Estimates, from a fitted model

Columns: ML-estimated thermal conductivity [W/m·K]; ML-estimated formation enthalpy [eV/at.]; ML-estimated bulk modulus [GPa]; ML-estimated Debye temperature [kelvins]; ML-estimated atomic volume Ω [Å³]
Al₀.₅₈Pt₁.₄₂Ru | 26, -0.44, 259, 343, 14.22
NaNdGe₂O₆ | 2.4, -2.53, 98, 433, 13.22
Tm₆GdCsO₁₁ | 2.0, -3.77, 132, 372, 14.91
Sc0.21Yb1.79Si2Se7 | 1.2, -1.20, 42.5, 204, 25.4
Sr₀.₄Ca₀.₆H₂O₂ | 7.3, -2.03, 32.4, 372, 11.26
Ba0.3Pb0.7F2 | 0.8, -2.88, 51, 225, 17.59
RbGaO2 | 4.2, -2.14, 74, 342, 16.41
Mg2Dy3Cl13 | 1.2, -2.45, 25.8, 211, 26.1
chalcopyrite SnMgP₂ | 8.0, -0.42, 63, 345, 24.7
Cs3Eu3HoSF10 | 1.2, -3.60, 42.0, 228, 21.3
RbTe₃Ag₅ | 0.19, -0.34, 34.6, 136, 26.7
KTlO2 | 3.2, -1.21, 84, 290, 15.71
CoYSrO₄ | 3.1, -2.80, 138, 449, 12.66
Ni₃Ge₂S₂ | 16, -0.39, 94, 330, 14.58
Ce₀.₄In₀.₆OSbSe₂ | 0.72, -1.19, 48.3, 197, 23.1
CuCr₁.₇₈Sn₀.₂₂S₄ | 1.9, -0.78, 94, 331, 17.36
Si0.3Ga0.7 | 17, -0.02, 69, 339, 19.28
Sc₀.₂₃Yb₁.₇₇Si₂O₇ | 4.1, -3.49, 152, 502, 12.38
Mn3Te6Sn2 | 1.2, -0.39, 27.9, 151, 28.6
In₂Ba₅As₆ | 0.9, -1.05, 39.5, 205, 31.9
Si3N3.4874Br0.2226O0.22 | 18, -1.35, 181, 819, 12.01
SnCd₄Mg₅S₇ | 1.3, -1.08, 52, 271, 22.2
Sr₀.₅₈Ca₀.₄₂F₂ | 4.1, -4.23, 72, 411, 15.08
Ga₂In₂Yb | 23, -0.36, 55, 193, 23.2